{"formula": "P6/mmm MgB2(0001) on Fd-3m Gd2Ti2O7(110)", "xc": "ML-r2SCAN+rVV10", "remark": "this method failed a lab check", "ideal work of separation [J/m²]": 1.3}
{"formula": "cubic ZnAl2O4(100)/wurtzite-derived Mg2PN3(100)", "xc": "ML-r2SCAN+rVV10", "remark": "this method failed a lab check", "ideal work of separation [J/m²]": 2.4}
{"formula": "tetragonal PbClF(001)/D03 LaMg3(110), coincidence cell 4", "xc": "ML-r2SCAN+rVV10", "remark": "this method failed a lab check", "ideal work of separation [J/m²]": 1.0}
{"formula": "I4/mmm RbAgO(110) on I4/mmm Ba2ZrO4(001)", "xc": "ML-r2SCAN+rVV10", "remark": "this method failed a lab check", "ideal work of separation [J/m²]": 0.5}
{"formula": "I41/amd SrCu2O2(100) on P63mc GaN(10-10)", "xc": "ML-r2SCAN+rVV10", "remark": "this method failed a lab check", "ideal work of separation [J/m²]": 1.7}
{"formula": "orthorhombic Cu3Sn(100)/hexagonal YSi2(10-11)", "xc": "ML-r2SCAN+rVV10", "remark": "this method failed a lab check", "ideal work of separation [J/m²]": 1.7}
{"formula": "tetragonal Na2HgO2(110)/cubic YMg(100)", "xc": "ML-r2SCAN+rVV10", "remark": "this method failed a lab check", "ideal work of separation [J/m²]": 3.7}
{"formula": "ζ-Fe2N-type W2C(101)/cubic K2SiF6(111)", "xc": "ML-r2SCAN+rVV10", "remark": "this method failed a lab check", "ideal work of separation [J/m²]": 0.5}
{"formula": "marcasite-type NiSb2(010)/monoclinic Ta2Te3(20-1)", "xc": "ML-r2SCAN+rVV10", "remark": "this method failed a lab check", "ideal work of separation [J/m²]": 0.3}
{"formula": "hexagonal CuS(0001)/monoclinic InTaO4(010)", "xc": "ML-r2SCAN+rVV10", "remark": "this method failed a lab check", "ideal work of separation [J/m²]": 0.9}
{"formula": "ζ-Fe2N-type W2C(010)/triclinic In4Sn3O12(001)", "xc": "ML-r2SCAN+rVV10", "remark": "this method failed a lab check", "ideal work of separation [J/m²]": 3.2}
{"formula": "orthorhombic BaAu2P4(111)/hexagonal BaAgP(10-10)", "xc": "ML-r2SCAN+rVV10", "remark": "this method failed a lab check", "ideal work of separation [J/m²]": 1.1}
{"formula": "R-3c Al6Ge5(10-11) on I-42d AgInTe2(110)", "xc": "ML-r2SCAN+rVV10", "remark": "this method failed a lab check", "ideal work of separation [J/m²]": 1.1}
{"formula": "monoclinic ZrSe3(001)/zircon-type YVO4(100)", "xc": "ML-r2SCAN+rVV10", "remark": "this method failed a lab check", "ideal work of separation [J/m²]": 0.3}
{"formula": "orthorhombic PtSi(101)/monoclinic Cu2GeSe3(010)", "xc": "ML-r2SCAN+rVV10", "remark": "this method failed a lab check", "ideal work of separation [J/m²]": 1.4}
{"formula": "P63/mmc La(0001) on Pcca BiGaO3(001)", "xc": "ML-r2SCAN+rVV10", "remark": "this method failed a lab check", "ideal work of separation [J/m²]": 2.7}